Surrogate-model predictions

{"compound": "CuAu-I ordered InGaAs2", "space_group": "P-4m2", "system": "complex of P substituting for As and Mn at an interstitial site at nearest-neighbour separation, an ordered alloy", "method": "ML-estimated HSE06", "binding energy (positive if they attract) (P_As(0) + Mn_i(0) → P_As–Mn_i(0)) [eV]": 0.17}